Machine-learning estimates, not calculations

formula, symmetry, system, functional, remark, result
InP, -, vacancy on the P sublattice paired with an As-for-P substitution, ML-HSE06, shallow levels aren't counted, trap level Et − Ev (+/3+) 0.21 eV
Si2N2O, Cmc21, Mo on Si's site next to interstitial H, ML-HSE06, -, association energy for neutral pair from neutral constituents (positive means attraction) 1.65 eV
bixbyite In2O3, Ia-3, I on O's site next to interstitial N, surrogate HSE06, -, association energy for neutral pair from neutral constituents (positive means attraction) 0.83 eV
4H-SiC, -, H in an interstitial position paired with a Pt-for-Si substitution, surrogate HSE06, -, association energy for Pt_{Si}^0 + H_{i}^+ ⇌ (Pt_{Si}-H_{i})^+ (positive means attraction) 1.07 eV